Surrogate-model predictions

According to ML-predicted HSE06, Be on Hf's site next to Sr on Hf's site in monoclinic HfO2 [P21/c] (remark: shallow levels aren't counted) has a depth of the -1/-2 level below the CBM of 4.33 eV.